Estimates, from a fitted model

# ML-estimated energy of formation [eV/atom]; ML-estimated bulk modulus [GPa]; ML-estimated volume per atom [Å³ per atom]; ML-estimated highest phonon frequency [cm⁻¹]
IrSi2 is -0.50 203 15.0 348
Zn2MoC2O9 is -1.73 44.1 13.6 1587
Mn4.8V1.2O5.4 is -2.05 138 11.0 475
Mn7Ge3 is -0.17 82 13.6 284
Br3C (space group P63/m, #176) is -0.01 8.2 29 940
Eu4CoO7 is -3.04 156 13.3 569
EuCl6O10 is -0.55 18.7 17.6 1003
Rb2LiYCl6 is -2.46 21.8 28 300
Sb3Sn2 is -0.07 42.9 29 141
MnLa2O4 is -3.27 121 14.5 598
Sr11As10 is -1.20 45.6 31 225
Ge3Rh is -0.25 125 16.8 262
Be2Ge is -0.09 101 12.4 512
Zn5Ge3 is -0.01 69 18.1 224
YbIr8.43C3.57 (space group I4/mmm) is -0.13 301 12.9 664
RbIO2H2 is -1.14 15.7 19.2 2461